Machine-learning estimates, not calculations

With surrogate r²SCAN+rVV10, we obtain for a cubic YPt$_3$(110)/hexagonal Hf$_2$S(10$\bar{1}$0) junction a work of separation of 3.84 J/m2.
With surrogate r²SCAN+rVV10, we obtain for the HfO$_2$(210) (polar orthorhombic hafnia type)–AgMg(110) interface (remark: this method failed a lab check: a work of adhesion's change between two substrates) a work of separation of 1.32 J/m2.
With surrogate r²SCAN+rVV10, we obtain for a tetragonal NbAs(103)/cubic Ag(100) junction a work of separation of 1.74 J/m2.
With surrogate r²SCAN+rVV10, we obtain for I4/mcm Ta2Si(112) on Cmcm TaB(001) a work of separation of 5.04 J/m2.
With surrogate r²SCAN+rVV10, we obtain for a trigonal TiSe$_2$(0001)/hexagonal WSe$_2$(0001) junction (remark: this method failed a lab check: work of separation) a work of separation of 0.34 J/m2.
Calculations on C2/m NbAs2(10-1) on Fm-3m NiSi2(110) with surrogate r²SCAN+rVV10 yield a work of separation of 1.28 J/m2.
Calculations on Pb(111) on LiF(110) (rock salt structure) with surrogate r²SCAN+rVV10 (remark: this method failed a lab check: a work of adhesion's change between two substrates) yield a work of separation of 0.31 J/m2.
With surrogate r²SCAN+rVV10, we obtain for a hexagonal Sm(0001)/hexagonal Re(10$\bar{1}$1) junction a work of separation of 3.72 J/m2.
With surrogate r²SCAN+rVV10, we obtain for Fm-3m ScB12(110) on C2/c Ta6S(100) a work of separation of 4.98 J/m2.
With surrogate r²SCAN+rVV10, we obtain for F-43m BP(110) on P212121 Ag2SiO3(010) a work of separation of 1.86 J/m2.
Calculations on Pm-3m SrMg(100) on Pmmn Cu3Al(001) with surrogate r²SCAN+rVV10 yield a work of separation of 2.31 J/m2.
With surrogate r²SCAN+rVV10, we obtain for a hexagonal YSi$_2$(11$\bar{2}$0)/cubic Ti$_3$AlN(100) junction a work of separation of 2.42 J/m2.
With surrogate r²SCAN+rVV10, we obtain for a rhombohedral Ti$_8$C$_5$(01$\bar{1}$5)/orthorhombic CaCl$_2$(010) junction (remark: this method failed a lab check: work of separation) a work of separation of 0.98 J/m2.
Calculations on R-3c InF3(0001) on I-42d SiO2(101) with surrogate r²SCAN+rVV10 yield a work of separation of 1.92 J/m2.
With surrogate r²SCAN+rVV10, we obtain for a trigonal TiTe$_2$(0001)/hexagonal Ti$_2$AlC(0001) junction a work of separation of 2.36 J/m2.
Calculations on Fd-3m HfMo2(111) on P-31c Ti6O(0001) with surrogate r²SCAN+rVV10 yield a work of separation of 5.89 J/m2.
With surrogate r²SCAN+rVV10, we obtain for a tetragonal Hf$_3$Ge(100)/hexagonal Ti(0001) junction a work of separation of 3.89 J/m2.
With surrogate r²SCAN+rVV10, we obtain for a cubic BaMoO$_3$(110)/tetragonal TiAl(110) junction a work of separation of 2.3 J/m2.
Calculations on an orthorhombic CdP$_2$(100)/cubic BaF$_2$(111) junction with surrogate r²SCAN+rVV10 yield a work of separation of 0.41 J/m2.
Calculations on an orthorhombic Pt$_3$Ge$_2$(100)/tetragonal W$_5$Si$_3$(110) junction with surrogate r²SCAN+rVV10 yield a work of separation of 4.24 J/m2.
With surrogate r²SCAN+rVV10, we obtain for C2/c BiVO4(010) on Fm-3m CoO(100) a work of separation of 0.91 J/m2.
With surrogate r²SCAN+rVV10, we obtain for an orthorhombic MoGe$_2$(001)/TiSi$_2$(111) [Fddd] junction a work of separation of 3.11 J/m2.
With surrogate r²SCAN+rVV10, we obtain for a tetragonal ZrH$_2$(112)/tetragonal MnAl(001) junction a work of separation of 2.73 J/m2.
Calculations on a tetragonal Hf$_3$Te$_2$(001)/cubic Co$_2$MnSn(100) junction with surrogate r²SCAN+rVV10 yield a work of separation of 1.38 J/m2.